Neural-network predictions for real and hypothetical materials

| Crystal | Symmetry | Case | Theory | Result |
|---|---|---|---|---|
| Sr3Au | Pnma | (011) surface | an ML model of the study of adsorption in HSE06+D4 (starting from r2SCAN+rVV10's structures) | HSE06-D4 adsorption energy of CO -1.19 eV |
| magnesium chromate(VI) | R-3c | (0001) surface plane | an ML model of the study of adsorption in HSE06+D4 (starting from r2SCAN's structures) | HSE06-D4 Ead of H -0.88 eV |
| CoCuY4 | P4/mmm | (101) surface | ML-r²SCAN | r²SCAN ΔE_ads(S) -3.88 eV |
| CrMn3S6(30-34) surface | P6322 | - | ML-RPBE | RPBE adsorption energy of CO -0.62 eV |